Formula, Symmetry, Theory, Hole mass [m_e]
Mg2Ge2SbP3, "C2, No. 5", ML-r²SCAN+rVV10, 0.42